| compound | symmetry | functional | minimum principal-axis bare plasma energy ħω_p,min [eV] |
|---|---|---|---|
| Zr2IrS6 | C2/m | ML-r²SCAN+rVV10 | 0.51 |
| Ca2SiSnO | P4/mmm, No. 123 | ML-r²SCAN | 3.34 |